Formula  Space group  System  Theory  Remark  Result
(210) Th3GeMn surface  Cmmm, orthorhombic  -  ML-DFT (r2SCAN)  -  specific surface energy 1.23 J/m²
La9Pd  P-3m1  -  ML-DFT (r2SCAN)  -  bulk modulus B0 25.6 GPa
(11-20) Sn4Co3Mn surface  R-3m, rhombohedral  -  ML-DFT (r2SCAN)  -  WF 4.46 eV
hafnium(0001) coating on Mo-terminated CuAl2-type dimolybdenum boride (001)  -  -  ML-r2SCAN+rVV10  this method failed a lab check  work of separation W_sep 4.76 J/m²
amorphous Fe45Ni36Zr12Al7  -  -  ML-DFT (r2SCAN)  a learned potential made the glass  mass density 7.61 g/cm³
Mg3Se2S  Cc, monoclinic  substitutional Si on the S site (SiS)  ML-hybrid DFT (HSE06)  further charges may be stable  (+/0) charge transition level above the VBM 1.53 eV
(102) SnTm2Te surface  I-42d, tetragonal  -  ML-r2SCAN+rVV10  -  specific surface energy 0.89 J/m²
Fm-3m ScAs(100) on I-42d CdSiAs2(101)  -  -  ML-r2SCAN+rVV10 with HSE06 band edges  this method failed a lab check  n-type SBH 0.93 eV